Estimated by a model fitted to DFT

According to ML-predicted r²SCAN+rVV10, chalcopyrite CaGeN2(001) grown on orthorhombic Bi2TeO5(100) has a work of separation (WoS) of 1.3 J m-2.